Estimates from a network trained on simulations for possibly hypothetical materials (not simulated directly)

ML-r2SCAN meta-GGA run on Cu₂SiSe₃ (space group Cc), paired Cu-on-Si and Si-on-Cu antisites, charge: 0 finished: energy to exchange two nearby atoms = 1.75 eV
ML-r2SCAN+rVV10 run on CdHg₃Se₄ (space group P4̄m2), paired Cd-on-Hg and Hg-on-Cd antisites, charge: 0 finished: energy to exchange two nearby atoms = -0.05 eV
ML-r2SCAN meta-GGA run on Mo₃NiRh₄ (space group I4̄3m), paired Ni-on-Rh and Rh-on-Ni antisites, charge: 0 finished: energy to exchange two nearby atoms = -0.19 eV
ML-r2SCAN meta-GGA run on YAuO (space group Pnma), O and Au on each other's sites, charge: 0 finished: energy to exchange two nearby atoms = 3.33 eV
ML-r2SCAN meta-GGA run on C₃₀H₃₄ (space group P1̄), paired C-on-H and H-on-C antisites, charge: 0 finished: energy to exchange two nearby atoms = 0.86 eV
ML-r2SCAN meta-GGA run on GaSn₂ (space group Cmce), paired Ga-on-Sn and Sn-on-Ga antisites, charge: 0 finished: energy to exchange two nearby atoms = 0.30 eV
ML-r2SCAN meta-GGA run on Y₃Au₂Al₇ (space group R3̄m), paired Au-on-Al and Al-on-Au antisites, charge: 0 finished: energy to exchange two nearby atoms = 0.64 eV
ML-r2SCAN meta-GGA run on VRhSb₂ (space group P6₃/mmc), paired Rh-on-V and V-on-Rh antisites, charge: 0 finished: energy to exchange two nearby atoms = 1.34 eV
ML-r2SCAN meta-GGA run on Y₇SiS₅ (space group Cmcm), paired Y-on-Si and Si-on-Y antisites, charge: 0 finished: energy to exchange two nearby atoms = 5.10 eV
ML-r2SCAN meta-GGA run on Hf₂VSb (space group Fm3̄m), paired Hf-on-V and V-on-Hf antisites, charge: 0 finished: energy to exchange two nearby atoms = 0.72 eV
ML-r2SCAN meta-GGA run on InAlN₂ (space group Pmc2₁), paired Al-on-In and In-on-Al antisites, charge: 0 finished: energy to exchange two nearby atoms = 0.12 eV
ML-r2SCAN+rVV10 run on ZnGaSbS (space group R3m), paired Zn-on-Ga and Ga-on-Zn antisites, charge: 0 finished: energy to exchange two nearby atoms = 0.80 eV
ML-r2SCAN+rVV10 run on InSb (space group F4̄3m), paired In-on-Sb and Sb-on-In antisites, charge: 0 finished: energy to exchange two nearby atoms = 1.83 eV
ML-r2SCAN meta-GGA run on GaSeS (space group P2₁/c), paired Ga-on-S and S-on-Ga antisites, charge: 0 finished: energy to exchange two nearby atoms = 2.89 eV
ML-r2SCAN meta-GGA run on GdAu₃O₆ (space group P1̄), paired Au-on-Gd and Gd-on-Au antisites, charge: 0 finished: energy to exchange two nearby atoms = 2.86 eV
ML-r2SCAN meta-GGA run on LaPd₁₂B₆ (space group Cmc2₁), paired La-on-Pd and Pd-on-La antisites, charge: 0 finished: energy to exchange two nearby atoms = 2.94 eV